These calculated values have been blurred a little, so none is exact

Task: estimate the approximate HSE06 result for a nearest-neighbor pair of a Ga vacancy and Al in place of one Ga atom in β-Ga2O3 (remark: Al_Ga–v_Ga(+1) can rearrange into a lower defect; Al_Ga–v_Ga can rearrange into a lower defect).
Answer: location of ε(+1/0) above the valence band edge 0.89 eV

Q: What does approximate HSE06 give for a F_O substitution paired with Zr in place of one La atom in A-La2O3 (remark: a level of F_O(0) may be missing; a level of Zr_La(0) may be missing)?
A: The binding energy for all-neutral constituents is 0.17 eV.